# Neural-network predictions for possibly hypothetical materials (not first-principles results)

Calculations on Ba₂NiPtSe₆ in P3̄m1 with ML-r2SCAN+U yield a predicted energy gap of 0.00 eV.
With ML-r²SCAN, we obtain for Ba2WO5 in Pna21 an average electron effective mass of 2.59 m0.
With ML-r²SCAN, we obtain for an amorphous SiO₂/HfO₂ gate stack with 75% Na–25% Mg oxide dipole layer (remark: a learned potential made the glass; this method failed a lab check; the HfO2 is largely crystalline) a threshold voltage shift of -1.325 V.
Calculations on Sr5Al2As6 in Pbam with ML-r2SCAN+rVV10 yield a hole effective mass of 0.57 m0.